Rough figures, taken from calculations and perturbed at random

approximate HSE06 hybrid DFT run on zinc-blende aluminum arsenide in F-43m, #216, Si-on-Al substitution next to a vacant Al site (SiAl–VAl) (remark: Si_Al–v_Al can rearrange into a lower defect) finished: transition level above valence band (-1/-2) = 0.83 eV
approximate r2SCAN meta-GGA run on α-quartz silica in P3221, #154, interstitial Ge diffusion, neutral charge state (remark: r2SCAN's barrier changed by +0.38 eV from the smaller supercell to the larger, so it may not be converged in the cell's size; The lowest form's or the saddle's largest moves, in the smaller cell and then in HSE06, add up to over 0.8 Å, so HSE06's value is less sure) finished: migration barrier (along [0 0 1]) = 1.18 eV